PdRu3B2(0001) surface (space group P6/mmm); ML-r²SCAN+rVV10; workfunction: 4.82 eV
Ti2V2Al3 (space group Cmmm), (131) surface; ML-DFT-r2SCAN; workfunction: 4.42 eV
CaNi7O14 (space group P-3), (0001) surface; ML-r²SCAN+U; VBM depth below vacuum: 5.63 eV
ordered Cd0.125Mg0.875Se (space group F-43m), interstitial selenium diffusion, path: the easiest; ML-r²SCAN on a learned potential's paths; migration energy barrier: 0.44 eV
BiNi2AlO6 (space group Pna2_1); ML-r²SCAN+U and HSE06; static k value: 12.1
Sr9Ca17SnO27 (space group R3m); ML-DFT (LDA) (remark: without LO-TO splitting); maximum zone-center phonon frequency (no LO-TO splitting): 540 cm-1
junction between Zn0.375Cd0.625S0.4375Te0.5625 and ZnTe (substrate: GaSb(110)); ML-HSE06 + SOC (remark: this method failed a lab check); VBO (Zn0.375Cd0.625S0.4375Te0.5625 − ZnTe): -0.36 eV
Ti6C2N (space group C2/m); ML-DFT-r2SCAN; electrical resistivity at 300 K: 38.0 μΩ·cm
In0.5625Al0.4375As0.1875P0.75Sb0.0625/Al0.75Ga0.25P on Ge(001); ML-HSE06 + SOC (remark: this method failed a lab check); CBO (Al0.75Ga0.25P − In0.5625Al0.4375As0.1875P0.75Sb0.0625): -0.47 eV
LaMn10Al24 (space group P-3m1); ML-DFT-r2SCAN; shear modulus G: 78 GPa
PuAg2 (space group P6/mmm), (11-21) surface; ML-DFT-r2SCAN; workfunction: 3.29 eV
Pb2ZrGeO6 (space group R3m), H_i center; ML-DFT-HSE06 (remark: further charges may be stable); (+/0) level relative to the valence band maximum: 3.49 eV
amorphous Sb17As8Se75; an ML model of a learned potential; mass density (ρ): 4.70 g cm⁻³
Ni3O2(O2)3 (space group R-3); ML-r²SCAN+U; Drude plasma energy ħΩ_p: 1.89 eV
Al0.4375Ga0.5625As0.4375Sb0.5625/AlP0.4375Sb0.5625 on AlAs0.5625P0.4375(110); ML-HSE06 + SOC (remark: this method failed a lab check); CBO (AlP0.4375Sb0.5625 − Al0.4375Ga0.5625As0.4375Sb0.5625): -0.27 eV
Ti2InSn (space group I4/mmm), (001) surface; ML-RPBE; E_ads(O) from RPBE: -1.50 eV
HfCr2S (space group P42/n); ML-DFT-r2SCAN; E_form: -0.50 eV/atom
Mg2La/4H-SiC(000-1) interface; ML-DFT-r2SCAN; interfacial energy σ: 1.12 J m-2
InGaS3 (space group P6_1), Si_Ga center; an ML model of the study of a defect (r²SCAN, against HSE06's band edges) (remark: further charges may be stable); E_form (mid-gap Fermi level, growth conditions favoring the defect): 0.04 eV
crystalline Ni3Pt in contact with a-Al2O3; ML-DFT-r2SCAN (remark: a learned potential made the glass); unrelaxed W_sep: 1.29 J m-2
Co4NiAg5(100) surface (space group P4/m); ML-DFT-r2SCAN; workfunction: 4.26 eV
LiNbO2 (space group R3m), Cl_O center; ML-r²SCAN with HSE06 band edges (remark: further charges may be stable); (+/0) level relative to the valence band maximum: 1.66 eV
Pr2Ti2O7(11-1) surface (space group C2/m), from the bulk band edges; ML-DFT-r2SCAN (remark: 4f levels left out); VBM depth below vacuum: 6.71 eV
Gd8Hf4GeN10 (space group P-3); ML-DFT-PBEsol; electrical resistivity at 300 K: 53 μΩ·cm
Ti2Ga/GaSb(001) interface; ML-r²SCAN with HSE06 band edges (remark: this method failed a lab check); electron barrier height: 0.44 eV
LaAg5F8 (space group P4_2/nmc), V_F center; ML-r²SCAN with HSE06 band edges (remark: further charges may be stable); (+/0) level relative to the valence band maximum: 2.29 eV
PtCuAu2 (space group I4/mmm), (001) surface; ML-BEEF-vdW, on RPBE's structures; ΔE_ads of S* (DFT, BEEF-vdW): -0.56 eV
Mg2Hf7O16(11-23) surface (space group R-3); ML-DFT-r2SCAN; VBM depth below vacuum: 6.89 eV
hexagonal Cr2AlC(0001)/cubic CdTe(100) interface; ML-r²SCAN+rVV10 with HSE06 band edges (remark: this method failed a lab check); electron barrier height: 0.45 eV
Sr2Si2As5 (space group P2_1/c); ML-DFT-r2SCAN; estimated band-gap energy: 0.83 eV
junction between GaAs and In0.1875Al0.3125Ga0.5P (substrate: Al0.375Ga0.625As(001)); ML-HSE06 + SOC (remark: this method failed a lab check); CBO (In0.1875Al0.3125Ga0.5P − GaAs): 0.09 eV
Zn2MgGeTe4 (space group I-42m), Mg_Ge center, under the most favorable growth conditions for the defect; ML-r²SCAN+rVV10 with HSE06 band edges (remark: further charges may be stable); formation energy with the Fermi level at midgap: 0.00 eV